Surrogate-model predictions

{"compound": "MoSi2-type TaNi₂ (001)/monoclinic ZrS₃ (001) stack", "method": "ML-estimated r2SCAN+rVV10", "remark": "this method failed a lab check: work of separation", "work of separation [J/m²]": 2.3}
{"compound": "interface between Cr (110) and K-ended KMgF₃ (001) (cubic perovskite structure)", "method": "ML-estimated r2SCAN+rVV10", "remark": "this method failed a lab check: a work of adhesion's change between two substrates", "work of separation [J/m²]": 0.3}